Surrogate-model predictions

baddeleyite-type hafnium(IV) oxide, arsenic at the oxygen position complexed with nitrogen at the oxygen position (As(O)–N(O)) by estimated HSE06 (remark: shallow levels aren't counted) -> (+/0) charge transition level above the VBM 2.71 eV
elemental silicon, chromium interstitial complexed with the copper interstitial (Crᵢ–Cuᵢ) by ML-estimated HSE06 (remark: shallow levels aren't counted) -> (2+/+) charge transition level above the VBM 0.35 eV